Estimates from a network trained on simulations for materials that may not exist.

monolayer WS2 on Ti3C2Cl2 by ML-r2SCAN+rVV10 → unrelaxed interfacial cleavage energy 0.29 J/m2
orthorhombic W-Ni-Cr compound WNiCr2 (Pmmn, No. 59) by ML-r2SCAN meta-GGA → G 102 GPa
Ba4SrO5 (R-3m), Ni on Sr's site by ML-DD-RSH-CAM (remark: further charges may be stable) → acceptor ionization energy (0/−) 3.79 eV
SiO2/NiNb interface by ML-r2SCAN meta-GGA (remark: a learned potential made the glass; this method failed a lab check) → effective gate work function φm,eff 4.11 eV
triclinic F1 Ga1 O4 S1 (P1, No. 1) by ML-r2SCAN meta-GGA → effective mass of a hole (m*h) 4.7 m₀
tetragonal CdF2 (cadmium difluoride) (P42/mnm, No. 136) by ML-r2SCAN0 (remark: without LO-TO splitting) → highest phonon wavenumber at q = 0 (without LO–TO splitting) 467 1/cm
monolayer BiOCl on Au(100) by ML-r2SCAN+rVV10 → unrelaxed interfacial cleavage energy 0.40 J/m2
tetragonal Sc-Cu-Al compound ScCuAl4 (I4/mmm, No. 139) by ML-r2SCAN meta-GGA → electron-phonon resistivity at 300 K 10.6 micro-ohm cm
Ga0.125In0.875As–InP0.4375As0.5625 heterointerface on GaSb(110) by ML-HSE06 with spin–orbit coupling (remark: this method failed a lab check) → VBO (In0.875Ga0.125As − InAs0.5625P0.4375) 0.14 eV
tetragonal ordered Sr0.5Ca0.5S (I41/amd, No. 141), vacancy on the S sublattice by ML-DD-RSH-CAM (remark: further charges may be stable) → acceptor ionization energy (0/−) 4.38 eV
Pmc21 InGaN2(110) [wurtzite (10-10)] on R-3m MgCN2(11-20) by ML-r2SCAN+rVV10 with HSE06 band edges → VBO (InGaN2 − MgCN2) 0.60 eV
monoclinic Au2 Co3 O5 P4 S10 (C2, No. 5) by ML-HSE06 hybrid DFT → estimated band-gap energy 2.33 eV